Estimates from a network trained on simulations for materials that may not exist (not calculations):

With ML-DFT-HSE06, we obtain for Ni2S3O8 (P63mc, hexagonal) a high-frequency relative permittivity of 3.04.

Calculations on MgZnGe2O6 (C2/c) with ML-DFT-HSE06 yield a high-frequency relative permittivity of 3.26.

Calculations on SrIn2O(ScO3)2 (P312, trigonal) with ML-DFT-r2SCAN yield a high-frequency relative permittivity of 3.72.

Calculations on Si4Ag10Ge6Te5Se10 (R-3m) with ML-DFT-r2SCAN yield a high-frequency relative permittivity of 15.1.

Calculations on matlockite-type PbBrF with ML-DFT-HSE06 yield a high-frequency relative permittivity of 4.67.

With ML-DFT-HSE06, we obtain for K2Gd4Al4V4O21 (P21) a high-frequency relative permittivity of 4.30.

Calculations on TlCu2NbS4 (Ama2, orthorhombic) with ML-DFT-r2SCAN yield a high-frequency relative permittivity of 6.26.

With ML-DFT-r2SCAN, we obtain for SmMoO4F (P21/c) an electronic contribution to the dielectric constant from r2SCAN of 3.40.

Calculations on SrMg2As2 (P-3m1, trigonal) with ML-r2SCAN and r2SCAN+rVV10 yield a high-frequency relative permittivity of 7.48.

Calculations on Rb2Ag2ZrS4 (P212121, orthorhombic) with ML-DFT-r2SCAN yield an electronic contribution to the dielectric constant from r2SCAN of 4.46.

With ML-DFT-r2SCAN, we obtain for La3Au3Bi4 (I-43d) a high-frequency relative permittivity of 27.0.

Calculations on Ca3ZrGe2Si3O15 (C2/c, monoclinic) with ML-PBE0 yield a high-frequency relative permittivity of 3.05.